Surrogate-model predictions

| compound | space group | case | method | result |
|---|---|---|---|---|
| α-quartz SiO2 | - | Mg_Si substitution next to sodium at a silicon site | ML-HSE06 | binding energy (positive if they attract) (Mg_Si(0) + Na_Si(-1) → Mg_Si–Na_Si(-1)) 3.98 eV |
| rutile TiO2 | - | Lu occupying one Ti site next to the N-on-O substitution | ML-HSE06 | fixed-charge binding energy (q = +4) 0.31 eV |
| 4H-SiC | - | Co on the Si sublattice next to S occupying one Si site | ML-HSE06 | equilibrium binding energy at the valence band's top -0.37 eV |
| zinc-blende InP | - | Mn at an interstitial site paired with the P vacancy at nearest-neighbour distance | ML-HSE06 | binding energy (positive if they attract) (between neutral defects) 1.65 eV |
| rutile SnO2 | - | Cl_O-Cl_O pair | ML-predicted HSE06 | binding energy for Cl_O(+1) + Cl_O(+1) → Cl_O–Cl_O(+2) -0.12 eV |
| monoclinic HfO2 | - | complex of calcium replacing a hafnium atom and a cobalt atom at an interstitial site | ML-estimated HSE06 | fixed-charge binding energy (q = +1) 2.08 eV |
| diamond | - | Na interstitial in the first coordination shell of a single Co interstitial | estimated HSE06 | binding energy of the -1 complex 2.13 eV |
| α-Al2O3 | - | nearest-neighbor pair of germanium in place of one aluminum atom and iron in place of one aluminum atom | ML-estimated HSE06 | binding energy (positive if they attract) (Fe_Al(0) + Ge_Al(+1) → Fe_Al–Ge_Al(+1)) 0.04 eV |
| bixbyite In2O3 | Ia-3 | Be on In's site next to interstitial F | estimated HSE06 | complex binding energy for total charge 0 0.97 eV |
| wurtzite AlN | P63mc | Fe on the Al sublattice directly beside the As-on-N substitution | ML-predicted HSE06 | energy lowering upon pairing, As_N(+3) + Fe_Al(+1) → As_N–Fe_Al(+4) 0.92 eV |
| β-Si3N4 | - | substitutional N on the Si site adjacent to one Mg atom in place of a host Si atom | estimated HSE06 | energy lowering upon pairing, Mg_Si(-2) + N_Si(-3) → Mg_Si–N_Si(-5) -1.66 eV |
| zinc-blende SiGe | - | complex of the Mg-on-Si substitution and a single Lu atom replacing Si at nearest-neighbour separation, an ordered alloy | ML-predicted HSE06 | pair binding energy (Lu_Si(-1) + Mg_Si(-2) → Lu_Si–Mg_Si(-3)) -0.54 eV |
| B4 ZnO | - | Nb occupying one Zn site and a single Si atom replacing Zn on neighbouring sites | surrogate HSE06 | pair binding energy for a Fermi level at the valence band's top -2.21 eV |
| quartz-type GeO2 | - | nearest-neighbor pair of interstitial Cu and Sc on the Ge site | estimated HSE06 | neutral binding energy 4.78 eV |
| tetragonal SrTiO3 | - | nearest-neighbor pair of Mg replacing a Sr atom and Ag in place of one Sr atom | estimated HSE06 | binding energy (Fermi level at the host's own trapped hole's level) 0.11 eV |
| h-BN | - | interstitial Cu next to interstitial Li | ML-predicted HSE06 | complex binding energy with E_F at the conduction band's bottom 1.28 eV |
| zinc-blende CdTe | F-43m, cubic | nitrogen incorporated on the tellurium sublattice neighboring vanadium in an interstitial position | ML-estimated HSE06 | Eb (N_Te^- + vanadium_i^+ ⇌ (N_Te-vanadium_i)^0, > 0 is attractive) 0.76 eV |
| sinoite (Si2N2O) | - | complex of carbon in place of one oxygen atom and an In_Si substitution | ML-HSE06 | binding energy in the neutral charge state 1.61 eV |
| hexagonal La2O3 | - | Y on La's site next to interstitial K | estimated HSE06 | energy lowering upon pairing, Y_La(0) + K_i(+1) → Y_La–K_i(+1) 0.23 eV |
| β-Ga2O3 | - | Ti at a Ga site beside P replacing an O atom | ML-HSE06 | defect-pair binding energy for P_O(+3) + Ti_Ga(+1) → P_O–Ti_Ga(+4) -0.96 eV |
| litharge-type SnO | - | substitutional Zr on the Sn site immediately neighbouring the Ag-on-Sn substitution | ML-estimated HSE06 | binding energy (positive if they attract) (Ag_Sn(0) + Zr_Sn(0) → Ag_Sn–Zr_Sn(0)) 0.13 eV |
| magnesium oxide | - | Ti substituting for Mg complexed with a vanadium interstitial defect | surrogate HSE06 | E<sub>b</sub> (> 0 is attractive) for Ti<sub>Mg</sub><sup>2+</sup> + vanadium<sub>i</sub><sup>2+</sup> ⇌ (Ti<sub>Mg</sub>-vanadium<sub>i</sub>)<sup>4+</sup> -1.46 eV |
| monoclinic ZrO2 | P21/c | Be on Zr's site next to Cl on O's site | ML-HSE06 | fixed-charge binding energy (q = +3) 2.34 eV |
| ZB GaAs | - | complex of vanadium in an interstitial position and H in an interstitial position | ML-estimated HSE06 | pair binding energy for Hᵢ (q = +1) + vanadiumᵢ (q = 0) ⇌ (Hᵢ–vanadiumᵢ) (q = +1) (energy released on pairing) 1.28 eV |